Estimates, from a fitted model

Columns: ML-estimated bulk modulus B [GPa]; ML-estimated melting point [kelvin]; ML-estimated volume per atom [Å³]; ML-estimated energy of formation [eV/atom]
KCaF3, 50 1409 16.75 -3.7
YBa2SO6 (C2/m), 112 1924 14.72 -3.0
Ba2O21P2Ti8, 120 1677 12.34 -3.2
MnPbO3, 91 1368 12.13 -1.6
TiAsO4, 78 1270 12.00 -2.3
Cs2In2, 12.6 744 44.7 -0.27
Sc2(ZrN2)3, 197 2501 12.14 -1.9
W2Ge, 273 2180 15.08 0.05